{"formula": "triclinic RaGeB2S6", "sg": "P1", "xc": "ML-r2SCAN", "vibrational free energy (600 K) [meV/atom]": -84}
{"formula": "orthorhombic NiAlS2", "sg": "I212121", "xc": "ML-r2SCAN", "vibrational free energy (600 K) [meV/atom]": -98}
{"formula": "cubic Cs2Pb2Se3", "sg": "P213", "xc": "ML-r2SCAN", "vibrational free energy (600 K) [meV/atom]": -288}
{"formula": "monoclinic Ca3MgSi2O8 (tricalcium magnesium disilicate)", "sg": "C2/c", "xc": "ML-r2SCAN", "vibrational free energy (600 K) [meV/atom]": -25}
{"formula": "hexagonal BaInReO6", "sg": "P-6c2", "xc": "ML-r2SCAN", "vibrational free energy (600 K) [meV/atom]": -72}
{"formula": "YAgO2", "sg": "P21/c", "xc": "ML-r2SCAN", "vibrational free energy (600 K) [meV/atom]": -106}
{"formula": "orthorhombic Ba2Ag2ZnO2Se2", "sg": "Cmce", "xc": "ML-r2SCAN", "vibrational free energy (600 K) [meV/atom]": -192}
{"formula": "triclinic SrP2O4", "sg": "P1", "xc": "ML-r²SCAN+rVV10", "vibrational free energy (600 K) [meV/atom]": -45}